Properties predicted by machine learning for possibly hypothetical materials.

When Sr12Ni6Pb2S9O3 [P4/nmm] is calculated with ML-r2SCAN+rVV10, the shear modulus of elasticity is 39.4 GPa.
When AlTi4Te8 [C2/m] is calculated with ML-r2SCAN, the shear modulus of elasticity is 28.1 GPa.
We ran ML-r2SCAN on MgZrO3 [P-1] and found that its shear modulus of elasticity is 55 GPa.
When ZnZrGeSe4 [Imma] is calculated with ML-r2SCAN+rVV10, the shear modulus of elasticity is 25.1 GPa.